N₇P₁₀ (Fdd2), T/K = 300 / ML-r2SCAN meta-GGA / lattice heat diffusivity: 2.77 mm²/s
rhombohedral CoLaO₃, T/K = 300 / ML-r2SCAN+U / lattice heat diffusivity: 1.51 mm²/s